Values estimated by a neural network for possibly hypothetical materials:

When Zn2BeO3 (Imm2) is calculated with ML-r²SCAN+rVV10 shifted to the HSE06 gap, the estimated absorption edge offset above E_g is 0.055 eV. When triclinic NiSb3O6 (No. 2) is calculated with ML-r²SCAN+U shifted to the HSE06 gap, the estimated absorption edge offset above E_g is 0.140 eV.